# Machine-learning estimates for materials that may not exist (not simulated directly)

Mn1 Zn2 [Immm, No. 71] was studied in ML-r2SCAN, quasi-harmonic to first order, where its average linear CTE at 300 K (r2SCAN) equals 20 ppm/K.

Within ML-r2SCAN+rVV10, C20H15FO [P-1, No. 2] is found to have an electron effective mass of 7 m_e.

Co1 La3 O1 [Pnma, No. 62] was studied in ML-DD-r2SCANH with spin-orbit coupling, where its predicted band gap equals 0.5 eV.

KTaO3/NaTaO3 on LaAl0.25Sc0.75O3(001) was studied in an ML model of a dielectric-dependent hybrid with spin–orbit coupling (remark: this method failed a lab check), where its electron barrier from the first layer into the second layer equals 0.3 eV.

Within ML-HSE06 with spin–orbit coupling, the Hg0.5625Zn0.1875Cd0.25S0.75Se0.25/In0.625Ga0.375As0.1875P0.8125 heterojunction grown on GaSb(110) (remark: this method failed a lab check) is found to have an electron barrier from the first layer into the second layer of 0.4 eV.

Within ML-r2SCAN+rVV10, Cs2TiTeSe2 [Cmcm] is found to have a mh* of 0.7 m_e.

Sn on Te's site in SnGeTe2 [Cc] was studied in ML-r2SCAN with HSE06 band edges (remark: further charges may be stable), where its (1−/0) defect level above the top of the valence band equals 0.0 eV.

Cu (111) deposited on Ga2O3 (01−12) (corundum type) was studied in ML-r2SCAN+rVV10 (remark: this method failed a lab check), where its interfacial work of separation equals 1.4 J m-2.

Within ML-HSE06, an In atom occupying a Zn lattice site in Hg1 Se2 Zn1 [P3m1, No. 156] (remark: further charges may be stable) is found to have a (0/1+) defect level above the top of the valence band of 0.8 eV.

Within ML-r²SCAN, Cu17 Pd2 Sc8 Y2 Zn1 [P1, No. 1] is found to have a plasma frequency ωp of 2.8 eV.

Within ML-r2SCAN+rVV10, Bi1 In3 [I-42d, No. 122] is found to have a formation energy per atom of 0.1 eV atom⁻¹.

TiH2 on an AlN (10-10) substrate was studied in ML-r2SCAN with HSE06 band edges (remark: this method failed a lab check), where its φBn equals 2.3 eV.